Provenance: each value below was estimated by a machine-learned model emulating the named method, and none was calculated or measured. Some random noise has been added.

If estimated HSE is used for Sr on Si's site next to Zn on Si's site in ZrSiO4 (I41/amd), the resulting pairing energy for neutral pair from neutral constituents (positive if bound) is about 1.09 eV.
In the case of the B_Mo–Ru_Mo center in molybdenite (MoS2) (P6_3/mmc), the binding energy for neutral defects (energy released on pairing) from estimated HSE is 1.1 eV.
As for P on S's site next to Ti on Mo's site in 2H-MoS2 (P63/mmc), the binding energy of the complex (positive means attraction) for neutral pair from neutral constituents with estimated HSE comes out at 0.0 eV.
The estimated HSE number for the pairing energy (isolated neutral defects minus neutral pair, positive if bound) of a single Y atom replacing Te and one Si atom in place of a host Te atom side by side in single-layer MoTe$_{2}$ is about 1.4 eV.
Property: binding energy (neutral pair from neutral constituents, > 0 is attractive); system: Br on O's site next to interstitial F in tetragonal SrTiO3 (I4/mcm); estimated HSE value: 2.28 eV.
